A fitted model's guesses for known or invented materials:

UInCoSe2O7 (P4/nmm, #129); ML-r²SCAN; specific heat at constant volume at 298 K 0.354 kJ/(kg K)
Sn3TeS3 (P21/m); ML-r2SCAN+rVV10; specific heat at constant volume at 298 K 0.284 kJ/(kg K)
NbRu3 (Pm-3m, #221); ML-r²SCAN; specific heat at constant volume at 298 K 0.238 kJ/(kg K)
zinc diselenide (Pa-3, #205); ML-r²SCAN; specific heat at constant volume at 298 K 0.323 kJ/(kg K)
La3LuAl6Pb3O24 (P-31c, #163); ML-r²SCAN; specific heat at constant volume at 298 K 0.397 kJ/(kg K)
CrFe2WO6 (R3); ML-r2SCAN+U; specific heat at constant volume at 298 K 0.426 kJ/(kg K)
WMn3 (Pmmn, #59); ML-r²SCAN; specific heat at constant volume at 298 K 0.265 kJ/(kg K)
VFeO2F4 (Pmmn); ML-r2SCAN+rVV10; specific heat at constant volume at 298 K 0.738 kJ/(kg K)
Pd3CuAg (P-1, #2); ML-r²SCAN; specific heat at constant volume at 298 K 0.245 kJ/(kg K)
LaRu4As6 (I4/mmm, #139); ML-r²SCAN; specific heat at constant volume at 298 K 0.258 kJ/(kg K)
ordered AgInTe0.5S1.5 (Cm, #8); ML-r²SCAN; specific heat at constant volume at 298 K 0.280 kJ/(kg K)
δ-lithium aluminate; ML-r²SCAN; specific heat at constant volume at 298 K 1.00 kJ/(kg K)
KZn4(BO3)3 (P2/c); ML-r²SCAN; specific heat at constant volume at 298 K 0.601 kJ/(kg K)
Cu2MnO5 (C2/m); ML-r2SCAN+U; specific heat at constant volume at 298 K 0.582 kJ/(kg K)
NaNb(PO4)2 (C2/c, #15); ML-r²SCAN; specific heat at constant volume at 298 K 0.653 kJ/(kg K)
Co2(OH)3I (P-1, #2); ML-r2SCAN+U; specific heat at constant volume at 298 K 0.505 kJ/(kg K)
Li3Ba2TaN4 (Pnnm); ML-r²SCAN; specific heat at constant volume at 298 K 0.373 kJ/(kg K)
LuRhF6 (R-3, #148); ML-r²SCAN; specific heat at constant volume at 298 K 0.423 kJ/(kg K)
Mn2(PO4)3 (P-6m2, #187); ML-r2SCAN+U; specific heat at constant volume at 298 K 0.691 kJ/(kg K)
scandium oxyfluoride (Pbca, #61); ML-r²SCAN; specific heat at constant volume at 298 K 0.736 kJ/(kg K)
Co2NbLa (Fm-3m, #225); ML-r²SCAN; specific heat at constant volume at 298 K 0.277 kJ/(kg K)
Ca4Zn2Ga2Pd13Rh2 (P2_1/m, #11); ML-r²SCAN; specific heat at constant volume at 298 K 0.272 kJ/(kg K)
Cs2SrH4 (I4/mmm, #139); ML-r²SCAN; specific heat at constant volume at 298 K 0.351 kJ/(kg K)
PbAcO2Br (I4mm); ML-r2SCAN+rVV10; specific heat at constant volume at 298 K 0.211 kJ/(kg K)
PdAu2Zn (I4/mmm, #139); ML-r²SCAN; specific heat at constant volume at 298 K 0.172 kJ/(kg K)
C16H18N4O4 (P-1, #2); ML-r²SCAN; specific heat at constant volume at 298 K 1.13 kJ/(kg K)
KZn(HSeO3)2Br (P2/c, #13); ML-r²SCAN; specific heat at constant volume at 298 K 0.529 kJ/(kg K)
FePtF6 (Cc, #9); ML-r²SCAN; specific heat at constant volume at 298 K 0.452 kJ/(kg K)
Cr2Bi2Rh2O9 (Cm, #8); ML-r²SCAN; specific heat at constant volume at 298 K 0.329 kJ/(kg K)
SrNbSbO6 (P-31c, #163); ML-r²SCAN; specific heat at constant volume at 298 K 0.426 kJ/(kg K)
CeTi3O8 (P3); ML-r²SCAN; specific heat at constant volume at 298 K 0.554 kJ/(kg K)
KHf2(PO4)3 (R-3c); ML-r²SCAN; specific heat at constant volume at 298 K 0.442 kJ/(kg K)